Estimated by a model fitted to DFT

Task: estimate the surrogate HSE06 result for As on Hf's site next to Ti on Hf's site in HfO2 [Pca21].
Answer: binding energy (positive if they attract) (As_Hf(-1) + Ti_Hf(-1) → As_Hf–Ti_Hf(-2)) 0.09 eV